Predictions of a model fitted to DFT (not calculations):

Calculations on La3AuZn2 [P4/mmm] with ML-HSE06 yield an estimated band gap of 0.00 eV.